Surrogate-model predictions

diamond, Te(C) diffusing via V(C) in the +2 charge state by ML-estimated r2SCAN → diffusion barrier 10.28 eV
ZnSe in F-43m, Zr_int with charge +1, zinc-blende by ML-HSE06 → migration barrier 1.5 eV
SiC in P63mc, In(Si) diffusing via V(Si) with charge +1, 4H by ML-predicted r2SCAN → migration energy 6.55 eV
CdTe in F-43m, Zr_i in charge state +4, zinc-blende by ML-estimated r2SCAN → migration barrier 1.55 eV
SnO, C(O) diffusing via V(O) carrying total charge -2, tetragonal by ML-estimated r2SCAN → diffusion barrier 2.03 eV
bulk 2H-MoS2, Ta atom at an interstitial site carrying total charge 0 by estimated r2SCAN → migration energy 1.59 eV
anatase TiO2, Mo_i, q = +3 by estimated HSE06 → energy barrier for diffusion (excluding formation) 1.66 eV
zinc-blende ZnS, Be_Zn-V_Zn pair in the -2 charge state by ML-r2SCAN → migration enthalpy 1.52 eV
ZnO in P63mc, interstitial Co atom, q = +3, wurtzite by ML-predicted HSE06 → hopping barrier for long-range diffusion 1.39 eV
YOF in R-3m, Ti migration by the interstitial mechanism, rhombohedral, charge 0 by ML-r2SCAN → hopping barrier for long-range diffusion 1.72 eV
GeO2 in P3121, C(i)^0, α-quartz by surrogate HSE06 → migration enthalpy 2.13 eV
Al2O3, W_Al + V_Al complex with charge 0, θ-phase by ML-r2SCAN → migration energy 3.05 eV
MgO in Fm-3m, interstitial phosphorus diffusion, rock-salt, charge +5 by estimated r2SCAN → kinetic barrier to long-range diffusion 3.38 eV
Sc2O3 in Ia-3, interstitially diffusing Pd with charge +1, bixbyite by ML-predicted r2SCAN → hopping barrier for long-range diffusion 1.28 eV
monoclinic ZrO2, N(i) [-1] by ML-predicted r2SCAN → diffusion barrier 2.02 eV
YF3, Se_F with a neighbouring V_F in the +2 charge state, orthorhombic by ML-predicted r2SCAN → migration energy 1.32 eV